Rough figures, taken from calculations and perturbed at random

crystal	symmetry	case	theory	remark	result
monoclinic zirconium(IV) oxide	P21/c	substitutional aluminum impurity at the zirconium site neighboring a substitutional germanium impurity at the zirconium site	approximate HSE06	-	pairing energy (energy released on pairing) for neutral defects 0.33 eV
tetragonal strontium titanium trioxide	I4/mcm	substitutional magnesium impurity at the titanium site neighboring a substitutional scandium impurity at the titanium site	approximate HSE06	sensitive to the host's soft mode; the perfect host can distort, which the reference lacks; Mg_Ti–Sc_Ti(0) has rearranged away from the named sites; the host may rearrange around Mg_Ti–Sc_Ti(0); the host may rearrange around Mg_Ti(0)	pairing energy (energy released on pairing) for (Mg_Ti–Sc_Ti)^× from Mg_Ti^× + Sc_Ti′ + h⁺ 0.15 eV
hafnium zirconate	Pc	substitutional scandium impurity at the hafnium site neighboring a substitutional tantalum impurity at the hafnium site, chemically ordered alloy	approximate HSE06	some electrons of Sc_Hf–Ta_Hf(-5) may be the host's own; some electrons of Ta_Hf(-4) may be the host's own	pairing energy (energy released on pairing) for E_F at the CBM -0.36 eV
2H-tungsten(IV) sulfide	P63/mmc	sulfur–tungsten divacancy	approximate HSE06	a lower state of v_S–v_W(-1) may be missing	pairing energy (energy released on pairing) for E_F at midgap 1.86 eV
α-quartz SiO2	P3221	S on O's site next to interstitial O	approximate HSE06	-	pairing energy (energy released on pairing) for E_F at the CBM 0.81 eV
3C-carborundum	F-43m	substitutional nitrogen impurity at the carbon site neighboring a carbon vacancy	approximate HSE06	-	pairing energy (energy released on pairing) for (N_C–V_C)^•• from N_C^• + V_C^• 0.13 eV
corundum (aluminum(III) oxide)	-	substitutional gallium impurity at the aluminum site neighboring a substitutional germanium impurity at the aluminum site	approximate HSE06	-	pairing energy (energy released on pairing) for (Ga_Al–Ge_Al)′ from Ga_Al^× + Ge_Al′ -0.2 eV
MgO	Fm-3m	Ti on Mg's site next to a vacancy of O	approximate HSE06	Ti_Mg–v_O(+4) may not be converged	pairing energy (energy released on pairing) for (Ti_Mg–V_O)^•••• from Ti_Mg^•• + V_O^•• -2 eV